Learned estimates of DFT results for known or invented materials:

compound	symmetry	functional	lattice contribution to the static dielectric constant
orthorhombic Cs4K2VMo2O12	No. 62	ML-r2SCAN+U and HSE06	5